A fitted model's guesses for real and hypothetical materials:

| Formula | Space group | System | Functional | Remark | Result |
|---|---|---|---|---|---|
| Ag(001) in contact with bixbyite-type Y2O3(110) | - | - | ML-r2SCAN+rVV10 | this method failed a lab check | work of adhesion Wad (at most 2γ_metal) 0.92 J/m^2 |
| NaCu2Br4 | Imma | - | ML-r2SCAN+rVV10 | - | imaginary part of the interband dielectric function at 1.25 eV 1.24 |
| TaBiCa2O6 | Cmc2_1 | - | ML-r2SCAN meta-GGA | - | mean sound velocity vm 2.40 km s⁻¹ |
| ZnCaB2S3O12 | C2/c | - | ML-r2SCAN+rVV10 shifted to the HSE06 gap | - | refractive index in the long-wavelength limit 1.66 |
| NbMnSr2O6 | P2_1/m | at 300 K | ML-r2SCAN+U | - | frequency at 50% cumulative lattice thermal conductivity 75.5 cm⁻¹ |
| cotunnite-type thorium dioxide | - | - | ML-r2SCAN meta-GGA | - | m* (hole polaron) 3.32 m_0 |
| CuPd(110) in contact with Al2O3(11−20) (corundum type) | - | - | ML-r2SCAN+rVV10 | - | equilibrium interfacial distance d0 1.84 Å |
| La2Sc2Si2C | I4/mmm | - | ML-r2SCAN meta-GGA | probably metallic, and in good metals electrons carry most of the heat | theoretical minimum κL 0.87 W/m-K |